A fitted model's guesses (not calculations).

Fm-3m BaF2(110) on P6/mmm YSi2(10-10) by ML-r²SCAN+rVV10 (remark: this method failed a lab check) => work of separation 0.57 J/m²
P21/c LaTaO4(100) on I-42d MgSiAs2(100) by ML-r²SCAN+rVV10 (remark: this method failed a lab check) => work of separation 1.01 J/m²
P-6m2 WC(11-20) on Pnma Sr3GeO(100) by ML-r²SCAN+rVV10 (remark: this method failed a lab check) => work of separation 1.78 J/m²
cubic CdS(100) on trigonal La2O3(0001) by ML-r²SCAN+rVV10 (remark: this method failed a lab check) => work of separation 0.78 J/m²
Fm-3m Ag(100) on R-3m CuAlO2(01-12) by ML-r²SCAN+rVV10 (remark: this method failed a lab check) => work of separation 0.89 J/m²
orthorhombic CoB(001) on cubic PbTe(100) by ML-r²SCAN+rVV10 (remark: this method failed a lab check) => work of separation 1.58 J/m²
rhombohedral Sr2NBr(0001) on tetragonal SnO2(110) by ML-r²SCAN+rVV10 (remark: this method failed a lab check) => work of separation 0.70 J/m²
hexagonal Dy(10-10) on cubic BAs(110) by ML-r²SCAN+rVV10 (remark: this method failed a lab check) => work of separation 2.79 J/m²